Neural-network predictions for known or invented materials.

With ML-HSE06, we obtain for an AsMoNaS(11-20) slab [R3m, #160] (from the bulk band edges) an ionization potential of 4.02 eV.